Predictions of a model fitted to DFT for materials that may not exist (not first-principles results).

Compound & Space group & Functional & Result \\
\hline
trigonal ordered Ba$_{0.5}$Sr$_{0.5}$MgSn & P$\bar{3}$m1 & ML-DFT (r2SCAN) & plasma frequency ω$_{p}$ 1.44 eV \\
rhombohedral Zr$_{6}$AgC (zirconium silver carbide) & R$\bar{3}$ & ML-DFT (r2SCAN) & plasma frequency ω$_{p}$ 2.34 eV \\
tetragonal Sr$_{8}$InBi$_{5}$ intermetallic & I$\bar{4}$ & ML-r2SCAN+rVV10 & plasma frequency ω$_{p}$ 1.13 eV \\
tetragonal YNi$_{5}$Si$_{2}$ (yttrium nickel silicide) & I4/mmm & ML-DFT (r2SCAN) & plasma frequency ω$_{p}$ 3.29 eV \\
orthorhombic Er$_{3}$Fe$_{3}$Ge$_{7}$ (erbium iron germanide) & Amm2 & ML-DFT (r2SCAN) & plasma frequency ω$_{p}$ 2.50 eV \\
LaYIr6Rh4 & P6/mmm & ML-r2SCAN, from the Fermi surface & mean plasma frequency 4.31 eV \\
tetragonal Na$_{2}$TiH$_{2}$ (sodium titanium hydride) & I4/mmm & ML-DFT (r2SCAN) & plasma frequency ω$_{p}$ 1.94 eV \\
rhombohedral Cr$_{3}$Zr$_{4}$AlN$_{8}$ (chromium zirconium aluminum nitride) & R$\bar{3}$m & ML-DFT (r2SCAN) & plasma frequency ω$_{p}$ 3.85 eV \\
monoclinic Mg$_{2}$Cr$_{3}$CuIr$_{6}$ intermetallic & C2/c & ML-r2SCAN, from the Fermi surface & mean plasma frequency 2.46 eV \\
monoclinic Th$_{3}$Pd$_{4}$N$_{2}$ (thorium palladium nitride) & C2/m & ML-DFT (r2SCAN) & plasma frequency ω$_{p}$ 2.95 eV \\
orthorhombic YMg$_{2}$ZnSn$_{2}$ intermetallic & Pmc2$_{1}$ & ML-DFT (r2SCAN) & plasma frequency ω$_{p}$ 3.50 eV \\
orthorhombic Hf$_{4}$CoGa$_{3}$ intermetallic & Pmm2 & ML-DFT (r2SCAN) & plasma frequency ω$_{p}$ 2.85 eV \\